Surrogate-model predictions

Formula, Functional, Remark, Result
TiAl (101) on a CoO-terminated PtCoO2 (01−11) substrate, estimated r2SCAN+rVV10, "this method has passed no lab check, and failed one on pairs that react", work of interfacial separation per unit area 3.73 J m⁻²
tetragonal AlInP2 (100) [zincblende (110)] deposited on cubic ScF3 (110), estimated r2SCAN+rVV10, -, interface separation energy 1.37 J m⁻²
hexagonal Mg (0001) deposited on cubic PdCu3 (100), estimated r2SCAN+rVV10, -, interface separation energy 2.95 J m⁻²
hcp Tl (0001) deposited on orthorhombic Na2PtO2 (011), estimated r2SCAN+rVV10, this method failed a lab check: work of separation, interface separation energy 0.63 J m⁻²
anti-ThCr2Si2-type Gd2BiO2 (103) deposited on hcp Lu (0001), estimated r2SCAN+rVV10, -, interface separation energy 2.38 J m⁻²
P-3m1 Co2AlSi2(01-11) on P21/c LaTaO4(001), estimated r2SCAN+rVV10, this method failed a lab check: work of separation, interface separation energy 0.89 J m⁻²
cubic TiIr3 (111) deposited on rhombohedral PtTe (0001), estimated r2SCAN+rVV10, -, interface separation energy 2.05 J m⁻²
Pt3Sn (111) on a β-gallia-structured Ga2O3 (010) substrate, estimated r2SCAN+rVV10, this method failed a lab check: a work of adhesion's change between two substrates, work of interfacial separation per unit area 1.68 J m⁻²
I-42d CuGaTe2(110) on F-43m LiAlGe(110), estimated r2SCAN+rVV10, -, interface separation energy 1.39 J m⁻²
tetragonal TiAl (001) deposited on cubic BAs (111)B, estimated r2SCAN+rVV10, this method failed a lab check: work of separation, interface separation energy 3.9 J m⁻²
cubic Ir (111) deposited on hexagonal NaO (0001), estimated r2SCAN+rVV10, this method failed a lab check: work of separation, interface separation energy 1.03 J m⁻²
CoAl (110) on a MgAl2O4 (001) substrate, estimated r2SCAN+rVV10, this method failed a lab check: a work of adhesion's change between two substrates, work of interfacial separation per unit area 0.74 J m⁻²
rock-salt MgO (100) deposited on tetragonal CdZnTe2 (001) [zincblende (100)], estimated r2SCAN+rVV10, -, interface separation energy 0.38 J m⁻²
Fm-3m CoSi2(111) on Pnma NiGe(001), estimated r2SCAN+rVV10, -, interface separation energy 2.3 J m⁻²
fcc Au (111) deposited on zinc-blende ZnTe (111)B, estimated r2SCAN+rVV10, this method failed a lab check: work of separation, interface separation energy 0.88 J m⁻²
Fd-3m YIr2(110) on P-4m2 AlInAs2(100) [zincblende (110)], estimated r2SCAN+rVV10, this method failed a lab check: work of separation, interface separation energy 2.63 J m⁻²
trigonal SrMg2Sb2 (0001) deposited on rhombohedral NaErS2 (0001), estimated r2SCAN+rVV10, -, interface separation energy 0.64 J m⁻²
orthorhombic Ru5Si3 (100) deposited on tetragonal PdHg (101), estimated r2SCAN+rVV10, -, interface separation energy 2.8 J m⁻²
tetragonal CuAl2 (110) deposited on hexagonal LaGa2 (10-11), estimated r2SCAN+rVV10, -, interface separation energy 1.96 J m⁻²
Pm-3m YZn(111) on Pnma ZrPtGe(001), estimated r2SCAN+rVV10, -, interface separation energy 3.42 J m⁻²
trigonal Co2AlSi2 (0001) deposited on orthorhombic AuSn4 (001), estimated r2SCAN+rVV10, -, interface separation energy 1.69 J m⁻²
cubic PdCu3 (110) deposited on orthorhombic LiC (011), estimated r2SCAN+rVV10, this method failed a lab check: work of separation, interface separation energy 2.06 J m⁻²
orthorhombic PtGe2 (110) deposited on tetragonal NbAs (101), estimated r2SCAN+rVV10, -, interface separation energy 2.02 J m⁻²
Re(0001) on VSi2(11−21) (C40 structure), estimated r2SCAN+rVV10, "this method has passed no lab check, and failed one on pairs that react", work of interfacial separation per unit area 4.52 J m⁻²
β′-NbRu (111) deposited on rock-salt InTe (110), estimated r2SCAN+rVV10, -, interface separation energy 2.65 J m⁻²
tetragonal SrAu2O4 (100) deposited on cuprite Cu2O (111), estimated r2SCAN+rVV10, -, interface separation energy 2.24 J m⁻²
hexagonal Hf5Ge3 (10-10) deposited on tetragonal FePt (001), estimated r2SCAN+rVV10, -, interface separation energy 4.8 J m⁻²
rhombohedral HgIn (01-12) deposited on orthorhombic YGe (001), estimated r2SCAN+rVV10, -, interface separation energy 1.42 J m⁻²
cubic Rb2Te (110) deposited on tetragonal CuInSe2 (110), estimated r2SCAN+rVV10, -, interface separation energy 0.59 J m⁻²
I4/mcm Cr5B3(101) on Ia-3 La2O3(110), estimated r2SCAN+rVV10, this method failed a lab check: work of separation, interface separation energy 2.07 J m⁻²
CsCl-type SmRh (100) deposited on rhombohedral Al2O3 (0001), estimated r2SCAN+rVV10, this method failed a lab check: work of separation, interface separation energy 2.17 J m⁻²
Ru(0001) on AlPO4(10−12) (berlinite structure), estimated r2SCAN+rVV10, this method failed a lab check: a work of adhesion's change between two substrates, work of interfacial separation per unit area 1.05 J m⁻²